Calculated results with some random noise added

silicon, C on the Si sublattice as a nearest neighbour of Zn substituting for Si; approximate HSE06; binding energy of the pair in charge state 0: 0.79 eV
monoclinic HfO2, S on O's site next to interstitial H; approximate HSE06 (remark: S_O–H_i(+7) is lower with its parts further apart; S_O–H_i(+7) may not be converged; S_O–H_i(+5) may not be converged; a level of S_O–H_i may be missing); +7/+5 thermodynamic level (from VBM): 1.04 eV
Hf0.5Zr0.5O2 in hafnia's polar orthorhombic form, with Hf and Zr in alternate (001) planes, nearest-neighbor pair of substitutional Si on the Hf sublattice and an Al atom occupying a Hf site; approximate HSE06; (0/-1) level measured from the valence band maximum: 1.07 eV
C (space group Fd-3m), B on the C site next to a Be_C substitution; approximate HSE06; binding energy (positive if they attract) (between neutral defects): 1.68 eV
zinc-blende GaAs (space group F-43m), Be_Ga substitutional defect in the first coordination shell of the V_Ga defect; approximate HSE06 (remark: Be_Ga–v_Ga can rearrange into a lower defect); -1/-2 charge-state transition energy above the VBM: 0.26 eV
monoclinic ZrO2, single Ga atom replacing Zr adjacent to a single F interstitial; approximate HSE06 (remark: F_i can rearrange into a lower defect); energy gain upon Ga_Zr(-1) + F_i(-1) → Ga_Zr–F_i(-2): -0.19 eV
α-quartz SiO2, nitrogen in place of one oxygen atom beside germanium at a silicon site; approximate HSE06; E(+1/0) − E_VBM: 0.98 eV
SiC (space group F-43m), interstitial F atom in the -1 charge state, 3C; approximate r2SCAN (remark: At the lowest form or the saddle a carrier is only weakly bound, and spreads over much of the supercell; At the highest saddle the closed shell isn't the lowest electronic state); migration barrier (in all three dimensions): 2.93 eV
tetragonal SrTiO3, Nb on Ti's site next to a vacancy of Sr; approximate HSE06 (remark: sensitive to the host's soft mode; the perfect host can distort, which the reference lacks; the host may rearrange around v_Sr(0)); neutral-state association energy: 2.38 eV
wurtzite GaN, Be on Ga's site next to Li on Ga's site; approximate HSE06; transition level above valence band (-2/-3): 1.87 eV
alpha-Al2O3 (space group R-3c), Ca replacing an Al atom; approximate HSE06; ε(+2/+1) referenced to the valence band edge: 0.4 eV
bixbyite In2O3 (space group Ia-3), Zn on In's site next to a vacancy of In; approximate HSE06 (remark: Zn_In–v_In(-4) may not be converged); binding energy (attraction positive) for Zn_In(-1) + v_In(-3) → Zn_In–v_In(-4): -1.03 eV
CdTe, Co(i) [+2], zinc-blende, unpaired electrons: 3; approximate r2SCAN; energy barrier for diffusion (excluding formation) (in all three dimensions): 0.19 eV
bulk 2H-MoS2, P_S substitutional defect and F occupying one S site side by side; approximate HSE06; depth of the 0/-1 level below the CBM: 0.59 eV
hafnon, HfSiO4, vacancy of O next to a vacancy of Si; approximate HSE06 (remark: v_O–v_Si can rearrange into a lower defect); ε(-2/-3) above the valence band maximum: 5.77 eV
2H-WS2, C-on-S substitution in the first coordination shell of Ta substituting for W; approximate HSE06; Fermi-level-dependent binding energy at the valence band's top: -0.36 eV
quartz-type GeO2, nearest-neighbour pair of the V_O defect and P occupying one Ge site; approximate HSE06 (remark: P_Ge–v_O(0) is lower with its parts further apart); binding energy (positive if they attract) (P_Ge(+1) + v_O(0) + e⁻ → P_Ge–v_O(0)): -0.61 eV
TiO2 (space group P42/mnm), H migration by the interstitial mechanism, rutile, charge +1; approximate HSE06 (remark: The test that the top is a first-order saddle didn't settle); hopping barrier for long-range diffusion (along [0 0 1]): 0.69 eV
La2O3 (space group P-3m1), interstitial S diffusion, hexagonal, charge +2; approximate HSE06; long-range migration barrier (within the (0 0 1) plane): 1.18 eV
beta-Si3N4 (space group P63/m), hafnium substituting for silicon next to silicon replacing a nitrogen atom; approximate HSE06; +1/0 ionization level above the VBM: 3.19 eV
bulk 2H-WSe2, Cl on Se's site next to Cl on Se's site; approximate HSE06 (remark: Cl_Se–Cl_Se(+2) has its parts in two layers); +2/0 charge-state transition energy above the VBM: 1.01 eV
crystalline InGaZnO4, with Ga and Zn ordered in rows, single O vacancy and Ga substituting for Zn side by side; approximate HSE06; binding energy evaluated at the conduction band's bottom: -0.48 eV
cubic BN, single Si atom replacing B adjacent to the S_N substitutional defect; approximate HSE06; transition level above valence band (+1/0): 4.29 eV
wurtzite AlN, Mg occupying one Al site and the C_N substitutional defect side by side; approximate HSE06; transition level for -1/-2 relative to the VBM: 3.07 eV